Output of a DFT surrogate (not calculations).

Within ML-r²SCAN+rVV10 with HSE06 band edges, the trigonal MgCl2 (0001)/cubic BaSe (100) heterojunction is found to have a VBM of the film relative to the substrate of -4.36 eV. Within ML-r²SCAN+rVV10 with HSE06 band edges, the orthorhombic GeS (100)/tetragonal MgAs4 (101) heterojunction is found to have a VBM of the film relative to the substrate of -0.17 eV. Within ML-r²SCAN+rVV10 with HSE06 band edges, the monoclinic As2S3 (010)/sulvanite-type Cu3TaTe4 (110) heterojunction is found to have a VBM of the film relative to the substrate of -1.56 eV. Within ML-r²SCAN+rVV10 with HSE06 band edges, the rhombohedral LaAlO3 (01-12)/cubic CaO (100) heterojunction is found to have a VBM of the film relative to the substrate of 0.14 eV.